Machine-learning estimates, not calculations

1. P63/mmc WB2(0001) on Cmcm TlI(010): ML-estimated r2SCAN+rVV10 (remark: this method failed a lab check: work of separation) ideal work of separation 1.21 J/m²
2. Pmmn Cu3Al(021) on I41/amd Mg2NF(100): ML-estimated r2SCAN+rVV10 (remark: this method failed a lab check: work of separation) ideal work of separation 1.51 J/m²